ML-r²SCAN predicts that a (118)-oriented surface of MoGaNi [I4$_1$md] has a surface energy per unit area of 2.09 J/m2.
ML-r²SCAN+rVV10 gives a (11$\bar{2}$0)-oriented surface of Sr$_3$CrN$_4$ [R32] a surface energy per unit area of 0.99 J/m2.
ML-r²SCAN gives the (210) surface of Mn2IrS4 [P4122] a surface energy per unit area of 0.86 J/m2.
ML-r²SCAN gives a (110)-oriented surface of KBaNdMoO$_6$ [F$\bar{4}$3m] a surface energy per unit area of 0.95 J/m2.
ML-r²SCAN predicts that the (110) surface of CdIn2SnP4 [I-42m] has a surface energy per unit area of 0.72 J/m2.
ML-r²SCAN predicts that a (30$\bar{3}$2)-oriented surface of KPt$_3$Ge$_2$ [P6/mmm] has a surface energy per unit area of 0.67 J/m2.
ML-r²SCAN gives a (130)-oriented surface of Rb$_2$CdSnTe$_4$ [I$\bar{4}$] a surface energy per unit area of 0.22 J/m2.
ML-r²SCAN predicts that a (10$\bar{1}$1)-oriented surface of ScW$_2$Re$_2$Si$_4$ [P6$_3$mc] has a surface energy per unit area of 2.29 J/m2.
ML-r²SCAN+rVV10 gives the (111) surface of LiBiSe2 [Fdd2] a surface energy per unit area of 0.41 J/m2.
ML-r²SCAN gives a (001)-oriented surface of Y$_{15}$Sc$_5$Ge$_{12}$C$_2$ [Pmmn] a surface energy per unit area of 1.10 J/m2.
ML-r²SCAN+rVV10 predicts that a (210)-oriented surface of Mg$_3$ZnTe$_4$ [P$\bar{4}$3m] has a surface energy per unit area of 0.64 J/m2.
ML-GGA-PBEsol gives a (001)-oriented surface of LiNiAs [Immm] a surface energy per unit area of 0.61 J/m2.
ML-r²SCAN+D4 predicts that a (310)-oriented surface of ScSi$_2$O$_6$ [C2/c] has a surface energy per unit area of 0.95 J/m2.
ML-r²SCAN predicts that the (111) surface of Ti2IrAl [F-43m] has a surface energy per unit area of 2.05 J/m2.
ML-r²SCAN+rVV10 predicts that a (001)-oriented surface of MgSn$_2$F$_6$ [P$\bar{1}$] has a surface energy per unit area of 0.22 J/m2.
ML-r²SCAN predicts that a (10$\bar{1}$)-oriented surface of CaPdAg$_3$ [P2$_1$/m] has a surface energy per unit area of 0.89 J/m2.